Estimates, from a fitted model

Columns: ML-estimated bulk modulus [GPa]; ML-estimated highest optical mode frequency [cm⁻¹]; ML-estimated volume per atom [Å³]; ML-estimated Debye temperature [K]
La<sub>11</sub>Ga<sub>3</sub>O<sub>21</sub>, 124, 645, 15.94, 379
TmMgAg, 62, 228, 22.8, 208
Ho<sub>0.99</sub>Tm<sub>0.01</sub>B<sub>4</sub>, 184, 1226, 10.06, 720
Ba<sub>2</sub>Tl<sub>6</sub>SiTe<sub>9</sub>S<sub>4</sub>, 21.7, 431, 32.6, 127
FeCO<sub>3</sub>F, 60, 1545, 11.34, 453
TiH<sub>2</sub>WO<sub>5</sub> (space group #15), 84, 2139, 10.26, 407
Lu<sub>3</sub>V<sub>3</sub>SiO<sub>14</sub>, 153, 976, 12.31, 433
SiGa4C4, 155, 866, 12.40, 585
PbAl<sub>2</sub>Ge<sub>2</sub>O<sub>8</sub>, 73, 983, 14.21, 366
Sr<sub>4</sub>Yb<sub>6</sub>Ti<sub>8</sub>O<sub>29</sub>, 165, 804, 11.92, 503
SiH<sub>2</sub>, 8.0, 2489, 14.55, 290
Cs2SiH6, 11.8, 1956, 18.29, 180
Rb2Tb2MoO7, 76, 825, 16.52, 308
TbSnGe, 71, 209, 23.4, 266
CsFeH<sub>4</sub>, 18.3, 1792, 15.03, 208
CaVCO4, 94, 1421, 11.65, 491